Surrogate-model predictions

Fm-3m Ni(111) on P6/mmm LaZn5(0001) by ML-estimated r2SCAN+rVV10 => work of separation W<sub>sep</sub> 3.45 J/m²
Ga(010) on TiN(001) (rock salt structure) by ML-estimated r2SCAN+rVV10 (remark: this method has passed no lab check, and failed one on pairs that react) => work of separation W<sub>sep</sub> 1.24 J/m²
cubic YMg(100) on a rock-salt LiF(100) substrate by ML-estimated r2SCAN+rVV10 (remark: this method failed a lab check: work of separation) => work of separation W<sub>sep</sub> 0.48 J/m²
orthorhombic Si<sub>2</sub>CN<sub>4</sub>(100) on an orthorhombic K<sub>2</sub>PtS<sub>2</sub>(001) substrate by ML-estimated r2SCAN+rVV10 => work of separation W<sub>sep</sub> 0.38 J/m²